Surrogate-model predictions for known or invented materials (not calculations):

When a-Si0.57Al0.28B0.15OxNy (N/(N+O) = 0.33) is calculated with ML-r2SCAN with HSE06's shift (remark: a learned potential made the glass; this method failed a lab check), the optical constant n at 633 nm is 1.694.
We ran ML-r2SCAN with HSE06's shift on a-(GeO₂)₀.₇₁₂(In₂O₃)₀.₁₀₂(SrO)₀.₁₅₈(Al₂O₃)₀.₀₂₈ (remark: a learned potential made the glass; this method failed a lab check) and found that its optical constant n at 633 nm is 1.787.
We ran ML-r2SCAN with HSE06's shift on a-La₀.₆₅Al₀.₂₆Sr₀.₀₉O₁.₁₃₂N₀.₂₁₆ (remark: a learned potential made the glass; this method failed a lab check) and found that its optical constant n at 633 nm is 2.083.
We ran ML-r2SCAN with HSE06's shift on a-(SiO₂)₀.₇₂₆(P₂O₅)₀.₂₇₄ (remark: a learned potential made the glass; this method failed a lab check) and found that its optical constant n at 633 nm is 1.499.
We ran ML-r2SCAN with HSE06's shift on a-(SiO₂)₀.₇₀₃(GeO₂)₀.₂₁₆(B₂O₃)₀.₀₈₁ (remark: a learned potential made the glass; this method failed a lab check) and found that its optical constant n at 633 nm is 1.492.
When a-In₀.₆₅Al₀.₃₅O₀.₈₇₉N₀.₄₁₄ is calculated with ML-r2SCAN with HSE06's shift (remark: a learned potential made the glass; this method failed a lab check), the optical constant n at 633 nm is 2.219.
We ran ML-r2SCAN with HSE06's shift on amorphous In50Sn27Ga23 oxide (remark: a learned potential made the glass; this method failed a lab check) and found that its optical constant n at 633 nm is 2.068.
We ran ML-r2SCAN with HSE06's shift on a-(Al₂O₃)₀.₂₆₆(SiO₂)₀.₃₂₉(HfO₂)₀.₂₇₈(TiO₂)₀.₁₂₇ (remark: a learned potential made the glass; this method failed a lab check) and found that its optical constant n at 633 nm is 1.787.
When a-(Li₂O)₀.₇₅₄(MgO)₀.₂₄₆ is calculated with ML-r2SCAN with HSE06's shift (remark: a learned potential made the glass; this method failed a lab check), the optical constant n at 633 nm is 1.674.
When amorphous Si43B35Al22 oxide is calculated with ML-r2SCAN with HSE06's shift (remark: a learned potential made the glass; this method failed a lab check), the optical constant n at 633 nm is 1.485.
When a-Al₀.₅₁Si₀.₂₈Ca₀.₂₁O₁.₀₄₂N₀.₃₂₉ is calculated with ML-r2SCAN with HSE06's shift (remark: a learned potential made the glass; this method failed a lab check), the optical constant n at 633 nm is 1.746.
We ran ML-r2SCAN with HSE06's shift on a-Al₄₈N₂₀H₃₂ (density 2.366 g/cm³) (remark: a learned potential made the glass; this method failed a lab check) and found that its optical constant n at 633 nm is 2.586.